Task: estimate the ML-r²SCAN+rVV10 result for orthorhombic Ra3STe2 (space group No. 62).
Answer: pressure derivative of the band gap -51 meV/GPa

Task: estimate the ML-r2SCAN result for Fr2Si3O7 (space group C2/c).
Answer: pressure derivative of the band gap 126 meV/GPa

Q: What does ML-r²SCAN+rVV10 give for H9C9SN2ClO (space group P-1)?
A: The pressure derivative of the band gap is -93 meV/GPa.

Q: What does ML-r2SCAN give for Ba2YCu3Ru7O24 (space group P-1)?
A: The pressure derivative of the band gap is -7 meV/GPa.

Task: estimate the ML-r2SCAN result for Mg5Sc3Pd2Se6O24 (space group P-3m1).
Answer: pressure derivative of the band gap -3 meV/GPa

Task: estimate the ML-r2SCAN result for CaSb2O4 (space group P21/m).
Answer: pressure derivative of the band gap -119 meV/GPa

Q: What does ML-r2SCAN give for trigonal potassium nickel(IV) periodate (KNiIO6) (space group No. 149)?
A: The pressure derivative of the band gap is 20 meV/GPa.

Task: estimate the ML-r²SCAN+U result for Ca2Ta10FeOsO20 (space group P4/nmm).
Answer: pressure derivative of the band gap -2 meV/GPa